# Neural-network predictions for materials that may not exist (not simulated directly)

ML-r2SCAN with HSE06's shift predicts that amorphous (Ta2O5)0.399(SiO2)0.601 (remark: a learned potential made the glass; this method failed a lab check) has a predicted Tauc band gap of 5.01 eV. ML-r2SCAN predicts that triclinic BGa3N4 (P1) (temperature: 300) has a κ_L (avg., isotopically pure, 300 K, r2SCAN-BTE) of 50 W m⁻¹ K⁻¹. ML-r2SCAN predicts that orthorhombic CoHf4N2 (130) (Cmcm) has a fluorine adsorption energy calculated with the r²SCAN functional of -2.94 eV. ML-r2SCAN+rVV10 gives Pb(111)/TiN(001) (rock salt type) (remark: this method failed a lab check) a work of separation of 0.90 J m-2. ML-r2SCAN+rVV10 predicts that monolayer PdS2 in contact with Ta(110) has an unrelaxed work of separation W_sep of 6.44 J m-2. ML-r2SCAN gives AgHfF6 (Fm-3m) a rigidity modulus of 16.1 GPa. ML-HSE06 + spin-orbit coupling gives a ZnSe0.875Te0.125/In0.25Ga0.75As0.625Sb0.375 heterostructure (substrate: GaAs(001)) (remark: this method failed a lab check) a conduction band lineup (second layer measured from the first layer) of -0.21 eV. an ML model of a dielectric-dependent hybrid + spin-orbit coupling predicts that a β-Al0.5In0.5GaO3/β-Al0.5In0.25Ga1.25O3 heterostructure (substrate: β-Al0.25Ga1.75O3(001)) (remark: this method failed a lab check) has a valence band lineup (first layer measured from the second layer) of 0.17 eV.